# A fitted model's guesses (not first-principles results)

We ran ML-RPBE on the Pt2 Si3 (111) surface [Fm$\bar{3}$m] and found that its H adsorption energy (RPBE) is -0.42 eV. When KTaO3/PbHf0.25Ti0.75O3 on SrTiO3(001) is calculated with an ML model of a dielectric-dependent hybrid + spin-orbit coupling (remark: this method failed a lab check), the conduction band offset ΔE$_{c}$ (positive if lower in KTaO$_{3}$) is -0.14 eV.